Read every value below as a machine-learned estimate of what the stated method would give, not as a calculation or measurement. Some random noise has been added.

The entry for cadmium(0001) deposited over 6.1e14 atoms/cm² of hydrogen on tin monoxide (001) (litharge type) (remark: this method failed a lab check: a work of adhesion's change between two substrates) records the ML-predicted r2SCAN+rVV10 relaxed work of separation as 0.5 J/m².
The value we adopt for the ML-predicted r²SCAN film-substrate work of separation (including relaxation, with the impurity remaining on the surface where it is more stable) of the nickel(001)/hafnium oxide (-111) (baddeleyite structure) stack with 5.7e14 atoms/cm² of hydrogen between the layers (remark: not checked against measurements) is 0.9 J/m².
Question: For an interface holding 1.60 ML of aluminum between lanthanum(111) and palladium monosilicide (011) (MnP type) (remark: not checked against measurements), what is the work of adhesion (energy per area to part the interface into relaxed surfaces, leaving the impurity where the energy is lower) in ML-predicted r²SCAN? Answer: 2.1 J/m².
For the separation energy per unit area (after relaxation, impurity kept on the side that minimizes the energy) of the titanium nitride (001)/BaO-terminated barium titanate (001) (cubic perovskite type) junction incorporating carbon at a dose of 1.3e15 cm^-2 (remark: this method failed a lab check: a work of adhesion's change between two substrates), ML-predicted r2SCAN+rVV10 yields about 0.34 J/m².
Using ML-predicted r2SCAN+rVV10, we find that the work of separation (relaxed separated slabs minus the joined interface, per unit area, with the impurity on its preferred side) for bismuth(0001)/W-terminated ditungsten boride (001) (CuAl2 type) with oxygen at a coverage of 1.29 ML between film and substrate (remark: this method has passed no lab check, and failed one on pairs that react) is 1.0 J/m².
For iridium(111)/zirconia(101) (tetragonal zirconia structure) with 0.43 ML of sulfur between film and substrate (remark: not checked against measurements), ML-predicted r²SCAN gives the work of separation after relaxation as about 0.0 J/m².
The entry for copper(111) deposited over 5.9 atoms of nitrogen per square nanometre on palladium silicide (10-11) (Fe2P type) (remark: this method has passed no lab check, and failed one on pairs that react) records the ML-predicted r2SCAN+rVV10 relaxed separation work (lower of the values for leaving the impurity on the film or on the substrate) as 2.6 J/m².
The ML-predicted r²SCAN data give the separation energy per unit area (after relaxation, impurity kept on the side that minimizes the energy) for a film of rhodium(111) on strontium hafnate (001) (orthorhombic perovskite type) with aluminum impurities at 9.6e14 cm⁻² at the interface (remark: not checked against measurements) as about 1.78 J/m².
This section concerns the vanadium(110)/lanthanum indate (100) (orthorhombic perovskite type) boundary decorated with chlorine at an areal density of 9.6 nm^-2 (remark: not checked against measurements), whose relaxed separation work in ML-predicted r²SCAN is 0.3 J/m².
Next is the molybdenum(110)-on-zirconia(001) (tetragonal zirconia structure) interface carrying 2.2 atoms/nm² of sulfur (remark: this method failed a lab check: a work of adhesion's change between two substrates), where ML-predicted r2SCAN+rVV10 puts the film-substrate work of separation (including relaxation, with the impurity remaining on the surface where it is more stable) at 1.6 J/m².
ML-predicted r2SCAN+rVV10 predicts the relaxed work of separation for an interface holding chlorine at a dose of 5.1e14 cm^-2 between chromium(110) and yttrium oxide (110) (bixbyite type) (remark: this method failed a lab check: a work of adhesion's change between two substrates) to be 0.91 J/m².
ML-predicted r²SCAN predicts the relaxed interfacial work of separation for the copper(111)/vanadium pentoxide (001) (shcherbinaite type) junction incorporating 8.6 magnesium atoms per square nanometre (remark: not checked against measurements) to be 1.3 J/m².
Q: What is the ML-predicted r2SCAN+rVV10 work of separation for AgMg(110) deposited over fluorine at a coverage of 0.92 ML on Mg-terminated magnesium diboride (0001) (aluminium diboride type) (remark: this method has passed no lab check, and failed one on pairs that react)? A: about 0.5 J/m².
For indium(101) deposited over 9.8 atoms of nitrogen per square nanometre on Ti-terminated pentatitanium trisilicide (0001) (Mn5Si3 type) (remark: not checked against measurements), the ML-predicted r²SCAN work of separation is 1.0 J/m².
Going by ML-predicted r²SCAN, the separation energy per unit area (after relaxation, impurity kept on the side that minimizes the energy) for the tungsten(110)/lanthanum phosphate (010) (monazite type) interface with a sheet density of 9.3e14 nitrogen atoms per cm² (remark: not checked against measurements) should be 0.2 J/m².
